Machine-learning estimates, not calculations

B4 ZnO, La–Zn complex (La_Zn–Zn_i) | ML-HSE06 | Eb for neutral pair from neutral constituents (positive if bound): -0.3 eV